Estimates, from a fitted model

Columns: ML-estimated Young modulus [gigapascals]; ML-estimated rigidity [GPa]; ML-estimated volume per atom V₀ [Å³/atom]; ML-estimated Debye temperature [K]
Ti₀.₄W₀.₆C is 515 219 10.27 642
Li₈Ca₃P₃SeN₉ is 130 57 11.53 599
Ce₅Cu₄Ge₇ is 120 46.6 20.8 289
CdGeSbP is 70 26.8 26.0 250
Hf₀.₁Ti₀.₉ (No. 194) is 120 45.1 18.07 345
Fe₀.₄Ga₁.₆Al₄O₉ is 280 107 9.53 765
Hf0.1Mg0.9 is 65 26.2 22.9 351
K₂Ge₂O₅ is 59 23.2 16.29 341
Gd₂MgSi₂ is 130 58 22.1 349
NiSb₁.₉P₀.₁O₆ is 240 95 11.00 544
Al(FeCd)₂ is 110 38.5 16.17 280
HfNbYTiZrC₅ is 360 152 12.64 607
S₇Ti₂Yb₂ is 90 34.1 20.1 303
HfCdNi2Sb2 is 120 47.5 19.20 276
TiZrAuAl is 150 53 17.88 293
Mo₀.₂₅V₀.₇₅ (No. 229) is 120 45.5 14.15 358
Ta0.54Fe0.3Al0.128Ga0.032 is 250 94 15.21 337
SrZrTe₃ is 51 20.8 31.6 187
Ti₀.₁₄Fe₂.₈₆ is 210 80 12.04 465
Pr₁.₈Dy₁.₂NbO₇ (No. 225) is 190 74 14.01 424
Hf₀.₅₆Ta₀.₄₄B₂ is 557 241 9.37 672
Be₄Si₁.₈₄Ge₀.₁₆O₉H₂ is 160 67 8.98 749
LiZnBS3 is 68 26.1 17.72 370
La₂Ga₁₀Pd is 100 37.2 19.48 288
ScNiIn is 110 40.4 17.89 299
Ti₀.₉In₀.₁ is 130 49.2 17.89 372
Sr12DyS4Cl19 is 47 18.6 27.0 246
Ti₀.₉Ga₀.₁ is 130 51 17.16 406
Ga₄Cu₉ is 140 52 12.87 362
Ba₂V₃Cl is 43 17.1 26.7 185
Al₅Ni₄Rh is 200 76 12.38 479
AlNi2C is 190 72 10.28 447